# Approximate values from a learned model for known or invented materials (not calculations)

[ML-r²SCAN] Ce3HfC4(201) surface [Cmmm]: vacuum work function = 2.73 eV